Surrogate-model predictions

formula  space group  case  theory  remark  result
4H-silicon carbide  P63mc  vanadium at the silicon position paired with hydrogen at the silicon position  estimated HSE06  -  E_bind for H_Si′ + vanadium_Si^× ⇌ (H_Si–vanadium_Si)′ (positive = bound) 1.05 eV
aluminum nitride (AlN)  -  Sn_Al-Br_N  estimated HSE06  -  E_bind for Br_N^× + Sn_Al^• ⇌ (Br_N–Sn_Al)^• (positive = bound) 1.62 eV
hafnon (hafnium silicate)  -  V_O-Cd_Hf  ML-HSE06  -  E_bind for neutral defects (positive = bound) 6.84 eV
monoclinic gallium(III) oxide  -  Be_i-Ti_Ga  ML-predicted HSE06  -  E_bind for Ti_Ga^• + Be_i^•• ⇌ (Ti_Ga–Be_i)^••• (positive = bound) -0.76 eV
hexagonal germania  -  Ni_i-Hf_Ge  ML-estimated HSE06  -  E_bind for Hf_Ge^× + Ni_i^• ⇌ (Hf_Ge–Ni_i)^• (positive = bound) 0.23 eV
zinc-blende ZnSe  F-43m  B on Zn's site next to Cd on Zn's site  ML-predicted HSE06  -  E_bind for neutral defects (positive = bound) 0.2 eV
c-boron nitride  -  N_i-Ta_B  ML-estimated HSE06  shallow levels aren't counted  charge-state transition level (0/−) referenced to the VBM 4.81 eV
monoclinic aluminum oxide (Al2O3)  C2/m  cadmium hopping between interstitial positions, θ-phase, net charge 0  ML-r²SCAN  -  migration barrier 0.55 eV
gallium arsenide (GaAs)  -  V_Ga-Al_Ga  estimated HSE06  shallow levels aren't counted  charge-state transition level (0/−) referenced to the VBM 0.24 eV
orthorhombic hafnia (HfO2)  Pca21  Na_i-Ta_Hf  estimated HSE06  -  E_bind for Ta_Hf^× + Na_i^• ⇌ (Ta_Hf–Na_i)^• (positive = bound) 0.21 eV
diamond cubic Si  Fd-3m  interstitial Li next to interstitial vanadium (V, which isn't a vacancy)  ML-predicted HSE06  -  E_bind for Li_i^• + vanadium_i^• ⇌ (Li_i–vanadium_i)^•• (positive = bound) -0.05 eV
gallium antimonide (GaSb)  -  Sn_Ga-Ga_Sb  estimated HSE06  -  E_bind for n-type limit, EF = Ec (positive = bound) 0.86 eV
cubic carbon (C)  Fd-3m  interstitial vanadium atom paired with substitutional oxygen  surrogate HSE06  -  E_bind for EF = Ev + Eg/2 (positive = bound) 4.25 eV
bixbyite indium(III) oxide  -  Co_i-Ti_In  ML-HSE06  -  E_bind for Ti_In^• + Co_i^•• ⇌ (Ti_In–Co_i)^••• (positive = bound) -0.6 eV
orthorhombic disilicon dinitride oxide (Si2N2O)  Cmc21  fluorine hopping between interstitial positions, orthorhombic, singly positive  ML-estimated HSE06  -  migration barrier 1.82 eV
anatase TiO2  I41/amd  Ge on Ti's site next to a vacancy of O  estimated HSE06  -  E_bind for Fermi level at the host's own trapped hole's level (positive = bound) 0.21 eV